InGaP (In content 31.25%)–AlAsP (P content 18.75%) heterointerface, coherently strained to (001)-oriented In0.125Al0.875As; ML-HSE06+SOC (remark: this method failed a lab check); Ec(AlAs0.8125P0.1875) - Ec(In0.3125Ga0.6875P): -0.2 eV